Machine-learning estimates, not calculations

Formula	Space group	Case	Functional	Pair binding energy at total charge +3 [eV]
β-Ga2O3	C2/m	nearest-neighbour configuration of Be at an interstitial site and a single Sn atom replacing Ga	ML-predicted HSE06	-0.77